Estimates for ideal, clean interfaces

* Cmcm YGe3(010) on R-3m NaHoS2(10-14): ML-estimated r2SCAN+rVV10 (remark: this method failed a lab check: work of separation) interface separation energy 1.52 J/m²
* Pd₄Se(110) [P4̄2₁c]/Ho₂O₂Se(011̄1) [P3̄m1] interface: ML-estimated r2SCAN+rVV10 (remark: this method failed a lab check: work of separation) interface separation energy 1.51 J/m²
* Pm-3m NiAl(110) on P63/mmc PtSb(10-11): ML-estimated r2SCAN+rVV10 interface separation energy 2.37 J/m²
* P2/c ScTaO4(110) on Pnma YAlO3(001): ML-estimated r2SCAN+rVV10 interface separation energy 1.86 J/m²
* Sc₃InN(110) [Pm3̄m]/KCl(110) [Fm3̄m] interface: ML-estimated r2SCAN+rVV10 (remark: this method failed a lab check: work of separation) interface separation energy 0.91 J/m²
* Cu₂ZnGeTe₄(001) [I4̄]/SrZrO₃(101) [Pnma] interface: ML-estimated r2SCAN+rVV10 interface separation energy 1.19 J/m²
* SrNbO₃(100) [Pnma]/PtSb(101̄0) [P6₃/mmc] interface: ML-estimated r2SCAN+rVV10 interface separation energy 1.49 J/m²
* HoS(100) [Fm3̄m]/Sr₂NBr(101̄1) [R3̄m] interface: ML-estimated r2SCAN+rVV10 (remark: this method failed a lab check: work of separation) interface separation energy 0.68 J/m²
* PdS₂(001) [Pbca]/GaP(100) [F4̄3m] interface: ML-estimated r2SCAN+rVV10 interface separation energy 0.48 J/m²
* MoP₂(111) [Cmc2₁]/Co(110) [Fm3̄m] interface: ML-estimated r2SCAN+rVV10 interface separation energy 3.57 J/m²
* SrS₂(001) [I4/mcm]/CuCrO₂(11̄02) [R3̄m] interface: ML-estimated r2SCAN+rVV10 interface separation energy 1.19 J/m²
* TmAu(110) [Pm3̄m]/Cu(100) [Fm3̄m] interface: ML-estimated r2SCAN+rVV10 interface separation energy 2.87 J/m²
* F-43m BP(110) on I-42d ZnSnSb2(110): ML-estimated r2SCAN+rVV10 interface separation energy 1.07 J/m²
* YH₂(110) [Fm3̄m]/CdSe(100) [F4̄3m] interface: ML-estimated r2SCAN+rVV10 (remark: this method failed a lab check: work of separation) interface separation energy 1.36 J/m²
* P42/mnm TaO2(100) on Fm-3m La(111): ML-estimated r2SCAN+rVV10 interface separation energy 1.93 J/m²
* P63mc ZnO(0001)A on F-43m BP(111)A: ML-estimated r2SCAN+rVV10 interface separation energy 3.46 J/m²
* Pm-3n W(100) on Fd-3m Bi2Ru2O7(100): ML-estimated r2SCAN+rVV10 interface separation energy 5.11 J/m²
* ScPdSb(100) [F4̄3m]/Ag₂SiS₃(001) [P2₁/c] interface: ML-estimated r2SCAN+rVV10 interface separation energy 1.45 J/m²
* Zr(0001) on LaGaO3(120) (orthorhombic perovskite structure): ML-estimated r2SCAN+rVV10 (remark: this method failed a lab check: a work of adhesion's change between two substrates) work of interfacial separation per unit area 2.94 J/m²
* Im-3m Na(110) on P42/mnm TiO2(101): ML-estimated r2SCAN+rVV10 (remark: this method failed a lab check: work of separation) interface separation energy 1.34 J/m²
* Pt3Sn(111) on PtSi(210) (MnP structure): ML-estimated r2SCAN+rVV10 (remark: this method has passed no lab check, and failed one on pairs that react) work of interfacial separation per unit area 2.86 J/m²
* Co(100) [Fm3̄m]/Sb₂S₃(100) [Pnma] interface: ML-estimated r2SCAN+rVV10 (remark: this method failed a lab check: work of separation) interface separation energy 2.2 J/m²
* Cu(100) [Fm3̄m]/HfTe₅(021) [Cmcm] interface: ML-estimated r2SCAN+rVV10 interface separation energy 1.33 J/m²
* In(101) [I4/mmm]/CaIr₂P₂(0001) [P3₂21] interface: ML-estimated r2SCAN+rVV10 (remark: this method failed a lab check: work of separation) interface separation energy 1.66 J/m²